{"compound": "monolayer PdS2 on Ag(110)", "method": "ML-r2SCAN+rVV10", "work per unit area to rigidly separate the interface [J/m2]": 0.81}
{"compound": "monolayer MoSSe (Se side down) on Ni(110)", "method": "ML-r2SCAN+rVV10", "work per unit area to rigidly separate the interface [J/m2]": 1.41}
{"compound": "ZrNCl monolayer on a Pd(110) electrode", "method": "ML-r2SCAN+rVV10", "work per unit area to rigidly separate the interface [J/m2]": 0.65}
{"compound": "monolayer MoS2 on Cu3Au(111)", "method": "ML-r2SCAN+rVV10", "work per unit area to rigidly separate the interface [J/m2]": 0.84}
{"compound": "monolayer ZrS3 on VS2", "method": "ML-r2SCAN+rVV10", "work per unit area to rigidly separate the interface [J/m2]": 0.29}
{"compound": "PdSe₂ monolayer on a RuAl(110) electrode", "method": "ML-r2SCAN+rVV10", "work per unit area to rigidly separate the interface [J/m2]": 3.59}
{"compound": "monolayer WSSe (Se side down) on Cu(111)", "method": "ML-r2SCAN+rVV10", "work per unit area to rigidly separate the interface [J/m2]": 0.73}
{"compound": "α-In₂Se₃ monolayer (tetrahedral In down) on a Pb(100) electrode", "method": "ML-r2SCAN+rVV10", "work per unit area to rigidly separate the interface [J/m2]": 0.28}
{"compound": "GeSe monolayer on a TiS₂ electrode", "method": "ML-r2SCAN+rVV10", "work per unit area to rigidly separate the interface [J/m2]": 0.38}
{"compound": "PtS₂ monolayer on an AuIn₂(111) electrode", "method": "ML-r2SCAN+rVV10", "work per unit area to rigidly separate the interface [J/m2]": 0.61}
{"compound": "monolayer MoSi2N4 on Ru(10-10)", "method": "ML-r2SCAN+rVV10", "work per unit area to rigidly separate the interface [J/m2]": 0.62}
{"compound": "Sb₂Te₃ monolayer on a NbSe₂ electrode", "method": "ML-r2SCAN+rVV10", "work per unit area to rigidly separate the interface [J/m2]": 0.31}